Approximate values: calculated results with some random noise added.

The impurity segregation energy from the bulk obtained with approximate r2SCAN (VASP, relaxed) for an amorphous Ti$_{0.50}$(Si,Ge)0.50 contact on Si$_{0.5}$Ge$_{0.5}$ (sample 17) with In in place of the plane-1 Si atom at site 1 (adjacent to 1 Ti, 1 Ge and 3 Si) is -0.83 eV.
For a lithium–sulfur defect pair (Li$_{\mathrm{Ga}}$–S$_{\mathrm{O}}$) in beta-Ga$_2$O$_3$, approximate HSE06 gives the metastable E(-/0) - E$_{VBM}$ as about 2.14 eV.
For Cd substituting for Al or Ga at the AlAs/GaAs(001) interface (at a coverage of 1.56 × 10¹⁴ atoms cm⁻²), the approximate r²SCAN segregation energy from bulk GaAs is about -0.06 eV.
As for a vacancy–hydrogen defect pair (V$_{\mathrm{O}}$–H$_{\mathrm{i}}$) in zircon-type ZrSiO$_4$, the complex binding energy for neutral defects (energy released on pairing) with approximate HSE06 comes out at about 2.51 eV.
The grain boundary segregation energy per defect for the Cu Σ5(210) GB with two O interstitials (sites 1 and 2) in a 2× supercell, according to approximate r2SCAN (VASP, on a learned potential's structure, mesh ang: 24), is -1.22 eV.
Using approximate HSE06, we find that the E$_{CBM}$ - E(+/2+) for a magnesium–tantalum defect pair (Mg$_{\mathrm{Hf}}$–Ta$_{\mathrm{Hf}}$) in o-HfO$_2$ (No. 29) (remark: the host may rearrange around Mg_Hf–Ta_Hf(+2); the host may rearrange around Mg_Hf–Ta_Hf(+1); a lower state of Mg_Hf–Ta_Hf(+2) may be missing) is about 5.84 eV.
Q: What is the approximate r2SCAN with HSE06 band edges hole barrier height for Ti$_2$In$_5$/InP(100) (remark: this method failed its lab check)? A: about 1.3 eV.
